Estimated by a model fitted to DFT

## alpha-GaN, Si_Ga-K_i complex
ML-estimated HSE06 results
binding energy for Si_Ga(+1) + K_i(+1) → Si_Ga–K_i(+2): -0.46 eV

## 4H-SiC (P63mc), Sc substituting for Si paired with substitutional Ag on the C site at nearest-neighbour distance
ML-predicted HSE06 results
remark: shallow levels aren't counted
0/-1 level relative to the VBM: 1.44 eV